Estimates, from a fitted model

# ML-estimated formation enthalpy [eV per atom]; ML-estimated incompressibility [GPa]; ML-estimated melting point [K]; ML-estimated Debye temperature θ_D [kelvins]; ML-estimated highest phonon frequency [THz]
In3Sb: -0.06 40 497 140 3.36
In23La6 (space group Fm-3m, No. 225): -0.46 54 1159 180 4.50
ZrFe: -0.19 140 1805 390 6.48
AlF9OsSr: -3.05 46 943 310 22.7
O2Tm: -3.43 180 2390 420 23.7
CaP2 (space group Fd-3m, No. 227): -0.87 52 1363 400 13.1
SiTe3Zn: -0.34 32 955 190 14.0
CuS3H: -0.13 27 563 260 51.9
Na3MoN3 (space group Cc): -0.47 48 1027 380 27.8
AgAuBr4: -0.31 19 519 120 7.28
AuMnNi2: -0.17 150 1516 280 7.29
Ga(HO)3: -1.48 61 780 520 95.3
Hf4Pb: -0.25 110 2087 200 4.52
Ca3In3N5: -0.62 110 1636 410 18.7
CaGeO4: -2.10 90 1317 420 27.0
As3Ce4: -1.43 72 2062 230 5.77
AlIO: -2.20 29 1205 240 26.5
Ba3Hf: 0.10 12 1003 110 3.20
SrNaNbO4: -2.92 78 1646 410 24.2
Br4Re (space group C2/m, No. 12): -0.47 14 586 120 8.68
HoSeCl: -2.32 33 1566 200 7.34
K2Si8O17 (space group Pnma): -3.08 72 1463 600 35.8
CoPt13: 0.01 280 1797 250 5.93
LiNiTb4: -0.19 45 969 180 7.26
Al5V2: -0.26 120 1674 670 11.9
Fe5O8 (space group C2/m, No. 12): -1.69 200 1743 570 19.8
GaH3: 0.17 9 233 260 76.1
Ca2As2O7 (space group P-1): -2.37 90 1491 450 28.4
Au3In7: -0.22 71 704 170 4.09
GaO9V3 (space group C2/c, No. 15): -2.28 43 1069 390 30.7
PbZr4: -0.33 100 1793 230 5.76
Ti5As3: -0.97 130 2110 380 10.8